Within ML-r2SCAN+rVV10, BaCePtZn (R3m) is found to have a plasma frequency of 2.20 eV.
tetragonal neptunium tetrafluoride (#141) was studied in ML-r2SCAN+rVV10, where its hole mass equals 23.1 m_e.
a-La0.75B0.1Ti0.1Nb0.05O1.6 was studied in ML-r2SCAN meta-GGA (remark: a learned potential made the glass), where its static dielectric constant equals 24.0.
Within ML-r2SCAN meta-GGA, the (010) surface of Fe2Pd5 (C2/c) is found to have a work function of 4.66 eV.
Sr3WO6 (R-3) (at 300 K) was studied in ML-r2SCAN meta-GGA, where its isotopically pure lattice thermal conductivity equals 5.6 W/(m K).
Within ML-r2SCAN+rVV10, the (001) surface of RbMg2Cd2Sb3 (Pmmm) is found to have an ionization potential of 2.27 eV.
bilayer ThS2 was studied in ML-r2SCAN+rVV10 (remark: this method failed a lab check), where its work of separation equals 0.353 J/m².
the InAs(110)–ZrGe interface was studied in ML-r2SCAN meta-GGA, where its interface energy equals 0.49 J/m².
Within ML-r2SCAN+rVV10, orthorhombic AgYBaTe2O (#63) is found to have a mean electron mass of 0.55 electron masses.
Within ML-r2SCAN meta-GGA, rhombohedral Ag6Fe2VMg3Y12 (#166) is found to have an energy of formation of -0.11 eV per atom.
Within ML-r2SCAN with HSE06's shift, amorphous As50Se38S12 (remark: a learned potential made the glass; this method failed a lab check) is found to have a predicted Tauc gap of 1.50 eV.
a-B0.43Ti0.32Ta0.25OxNy (N/(N+O) = 0.26) was studied in ML-r2SCAN meta-GGA (remark: a learned potential made the glass), where its static dielectric constant equals 16.0.
Within ML-r2SCAN+U, BaCaMg2Sn2O10 (C2/m) (remark: without LO-TO splitting) is found to have a top optical phonon of 890 cm⁻¹.
Within ML-r2SCAN meta-GGA, a-H36In64 (ρ = 2.140 g/cm³) (remark: a learned potential made the glass) is found to have a static dielectric constant of 20.1.
Within ML-r2SCAN+rVV10, C14H14CuN8O12 (P-1) is found to have a hole mass of 21.3 m_e.
orthorhombic Cd2La2KB13O25 (#19) was studied in ML-HSE06 hybrid DFT, where its electronic permittivity equals 2.72.
The (010) surface of orthorhombic AlTl2Cl9 (#20) (from the bulk band edges) was studied in ML-HSE06 hybrid DFT, where its ionization potential equals 9.10 eV.
Within an ML model of a dielectric-dependent hybrid + spin-orbit coupling, the PbZrxTi1−xO3 (x = 0.5)–SrSnxTi1−xO3 (x = 0.5) heterointerface, (001) orientation, at the in-plane lattice constant of Ca0.5Pb0.5HfO3 (remark: this method failed a lab check) is found to have an electron barrier from the first layer into the second of 0.71 eV.
Within ML-r2SCAN meta-GGA, the (11-22) surface of trigonal Ac3N4 (#162) is found to have a surface energy of 0.66 J/m².
Within ML-r2SCAN+U, the (211) surface of tetragonal GaFe4Y3O12 (#122) is found to have an ionization potential of 5.53 eV.
Within ML-r2SCAN with HSE06's shift, amorphous Cr90Hf10 oxynitride with 39% N (remark: a learned potential made the glass; this method failed a lab check) is found to have a predicted Tauc gap of 3.08 eV.
tetragonal Cu2PdNi2 (#139) was studied in ML-r2SCAN meta-GGA, where its plasma frequency equals 5.77 eV.
Within ML-r2SCAN+D3, a-As52Ge8S9Se31 (remark: a learned potential made the glass) is found to have a formation energy of -0.01 eV/atom.
Se-site N in monoclinic zirconium triselenide (#11) was studied in ML-DD-RSH-CAM (remark: further charges may be stable), where its transition level above valence band (0/-1) equals 0.52 eV.
Within ML-r2SCAN+rVV10, the (01-12) surface of rhombohedral In21Sb7TeS2O42 (#148) is found to have an ionization potential of 5.11 eV.
Within ML-r2SCAN+rVV10, a neutral vacant Bi site in monoclinic LaSi2Bi2 (#12) (Bi-rich conditions) is found to have a defect formation energy of 0.66 eV.
Within ML-HSE06 hybrid DFT, interstitial Pb in PbTe (Cmcm) (remark: further charges may be stable) is found to have a transition level above valence band (0/-1) of 1.18 eV.
The (130) surface of orthorhombic Ir2TeS4 (#36) (from the bulk band edges) was studied in ML-r2SCAN meta-GGA, where its ionization potential equals 5.22 eV.
Ru(0001) on MgF2(101) (rutile structure) was studied in ML-r2SCAN+rVV10 with HSE06 band edges, where its electron barrier equals 3.40 eV.
the Si(111)–HfPd3 interface was studied in ML-r2SCAN meta-GGA, where its interface energy equals 0.80 J/m².
Within ML-r2SCAN meta-GGA, orthorhombic Co3VUSi5Ge2 (#62) is found to have an energy of formation of -0.40 eV per atom.
Within ML-r2SCAN meta-GGA, monoclinic VK3O3Se (#11) is found to have a bulk modulus of 25.8 GPa.